Machine-learning estimates, not calculations

- C (space group Fd-3m), Sn_C-Mn_i pair: surrogate HSE06 complex binding energy with E_F at mid-gap 0.72 eV